crystal & space group & functional & optical constant n at 589 nm \\
\hline
Mg4H14N16Se2 & P-1 & ML-r²SCAN+rVV10 shifted to the HSE06 gap & 1.82 \\
La6CrSn2Se14 & P1 & ML-r²SCAN shifted to the HSE06 gap & 2.94 \\
MgMn2Al3Ge3O12 & Cm & ML-r²SCAN+U shifted to the HSE06 gap & 1.89 \\
LuVO3 & Imma & ML-r²SCAN+U shifted to the HSE06 gap & 2.28 \\
Rb2FeMoS4 & Fddd & ML-r²SCAN+rVV10 shifted to the HSE06 gap & 2.38 \\
RbSbTeO6 & P-31c & ML-r²SCAN shifted to the HSE06 gap & 1.74 \\
CoV3Sb2(PO4)6 & P1 & ML-r²SCAN+U shifted to the HSE06 gap & 1.89 \\
In3AsS3 & Cm & ML-r²SCAN+rVV10 shifted to the HSE06 gap & 2.82 \\
In3AsSe3 & Cm & ML-r²SCAN+rVV10 shifted to the HSE06 gap & 3.07 \\
C17H14Br2O3 & P-1 & ML-r²SCAN+rVV10 shifted to the HSE06 gap & 1.87 \\
KNaZn2Cl6 & I-43m & ML-r²SCAN+rVV10 shifted to the HSE06 gap & 1.66 \\
CoZrO3 & C2/m & ML-r²SCAN+U shifted to the HSE06 gap & 2.10 \\
Si10H16N6O6 & Cc & ML-r²SCAN+rVV10 shifted to the HSE06 gap & 1.63 \\
CdMo2O5(SeO3)2 & R3 & ML-r²SCAN+rVV10 shifted to the HSE06 gap & 2.19 \\
Li6SrHfO6 & P-31c & ML-r²SCAN shifted to the HSE06 gap & 1.79 \\
C14H14SiN2O5Se2 & C2/c & ML-r²SCAN+rVV10 shifted to the HSE06 gap & 1.99 \\